Actually the ML-estimated C_12 of Mn0.2Pt3.8 is 232 GPa.

KSc2O2 displays an ML-estimated electrical resistivity of 38 μΩ-cm.

Inset: TaBaCu2P2; ML-estimated volume per atom = 18.7 Å³ per atom.

Subject: CuSbOCl2 ML-estimated coefficient of thermal conductivity
Hi, the value is 0.014 W/(cm K).